Estimates, from a fitted model

For each compound: ML-estimated a-axis lattice constant [Å]; ML-estimated incompressibility [GPa]
K2TaO6 (space group Fm-3m) | 7.06 33.6
TeV4P12 (space group #204) | 8.26 109
EuZr2N2O2 (space group #161) | 6.305 170
TiCoP (space group #189) | 6.071 199
Nb0.5V0.5C (space group #225) | 4.170 290
SrGe2.61Au1.39 (space group #139) | 4.661 76
CaPb2C2O6F2 (space group #166) | 5.226 71
Ir0.07Cr0.93O2 (space group P42/mnm) | 4.471 239
HoBCo4 (space group #191) | 4.973 168
LuCr6Sn6 (space group #191) | 5.661 87
Sr3Te4Sn13 (space group Pm-3n) | 7.77 41.0
Zn2FeO3F (space group #129) | 5.179 147
Mo2Ni2N (space group #136) | 7.17 288
Co15Si4 (space group #220) | 7.68 207
CeCuB (space group P6/mmm) | 4.860 94
Cu5Ge (space group #123) | 4.231 129
PrReO3F (space group #190) | 9.11 119
NdNi4Au (space group #216) | 5.941 146
LiLaH2S2O9 (space group #152) | 6.97 48.7
Ag3CaO6N6 (space group #162) | 6.60 34.6
Sn0.98Pt0.02O2 (space group #136) | 4.715 214
Sr0.2Ca0.8Al2Ge2 (space group #164) | 4.124 62
Cs3KBe2F8 (space group #164) | 6.57 24.4
NbSe1.57S0.43 (space group P63/mmc) | 3.392 48.1